Estimates, from a fitted model

Each compound, then its ML-estimated band gap E_g [eV]
Co2K2TeI10 = 1.75
NiInGd3S7 = 1.83
Cl1.8I0.2O7 = 4.96
YAs1.3Te0.7O4 = 2.81
Ge2SeS3 (P-3m1) = 2.70
O2AsSe = 3.07
SrIn2P4O13.95S0.05 = 4.25
SnInBO4 = 3.18
In5Zn4RbO12 = 2.84
Zr2KSbS6 = 1.78
As2Se5 = 1.80
Ba2V2NiO8 = 2.37
MoFeN2 (P6_3/mmc) = 0.72
La5BS4O5 = 2.76
In3Sr5O9F = 3.78
Gd1.98Nd0.02Ti2S2O5 = 1.88
TaAg3TeO3 = 1.71
Ga2ZrSrS6 = 2.47
NaSe3GaMoS = 1.74
BiEuLi = 0.42
Mg6TeO5 = 4.14
AuCuTe4 = 0.12
Hf2BaSO8 = 5.76
Cr3Cs2Te2O14 = 1.65